Machine-learning estimates, not calculations

{"compound": "hexagonal CdSe(10-10) with an Ag2GeS3(100) overlayer", "method": "ML-r²SCAN+rVV10", "work of separation (WoS) [J/m²]": 0.4}